Estimated by a model fitted to DFT

formula; symmetry; case; functional; migration barrier [eV]
zircon-type HfSiO4; I41/amd; vanadium hopping between interstitial positions, neutral; estimated r2SCAN meta-GGA; 0.97
SiC; F-43m; S migration by the interstitial mechanism, 3C, charge -2; ML-HSE06 hybrid DFT; 1.87
anatase TiO2; I41/amd; Pt hopping between interstitial positions, +4 charge state; ML-r2SCAN meta-GGA; 1.73
In2O3; Ia-3; Ni migration by the interstitial mechanism, bixbyite, charge +4; ML-HSE06 hybrid DFT; 1.74
BAs; F-43m; Ru migration by the interstitial mechanism, zinc-blende, charge 0; ML-predicted r2SCAN meta-GGA; 1.92
hexagonal BN; P63/mmc; v_N-mediated Cl_N diffusion, +1 charge state; ML-estimated r2SCAN meta-GGA; 5.65
corundum Al2O3; R-3c; N hopping between interstitial positions, -1 charge state; ML-estimated r2SCAN meta-GGA; 1.81
zinc-blende ZnSe; F-43m; Ga hopping between interstitial positions, +1 charge state; ML-r2SCAN meta-GGA; 0.94
wurtzite ZnO; P63mc; v_Zn-mediated Ge_Zn diffusion, -2 charge state; estimated r2SCAN meta-GGA; 1.31
tetragonal SrTiO3; I4/mcm; v_O-mediated As_O diffusion, +1 charge state; surrogate HSE06 hybrid DFT; 1.41
monoclinic ZrO2; P21/c; Al hopping between interstitial positions, +3 charge state; ML-estimated r2SCAN meta-GGA; 2.17
zinc-blende CdTe; F-43m; C hopping between interstitial positions, -2 charge state; ML-HSE06 hybrid DFT; 1.05